These calculated values have been blurred a little, so none is exact.

The approximate HSE06 result for the (+1/0) CTL above the VBM of W_Hf–S_O in monoclinic hafnium dioxide (remark: a level of S_O–W_Hf may be missing) is 2.95 eV.
In the case of Y vacancy in cubic Y2O3 (Ia-3), the (0/-3) CTL above the VBM from approximate PBE0 is 2.2 eV.
In approximate r2SCAN, the (0/-1) CTL above the VBM associated with O_N–Al_B in h-boron nitride (P6₃/mmc) is 3.55 eV.
The (0/-2) CTL above the VBM obtained with approximate PBE0 for Hᵢ–Sc_Hf in polar orthorhombic hafnium dioxide (Pca2₁) is 5.05 eV.
